AgPdNbO4 [Ama2, no. 40]; ML-GW (G₀W₀@r2SCAN); estimated least direct gap 2.07 eV
Ca2MgRuO6 [Pmmn, no. 59]; ML-r²SCAN; resistivity times mean free path 56.4 ×10⁻¹⁶ Ω m²
LuSb2O4I [P4/mmm, no. 123]; ML-HSE06; refractive index 2.50
ScInRu10 [Cmmm, no. 65]; ML-r²SCAN; Debye temperature 433 K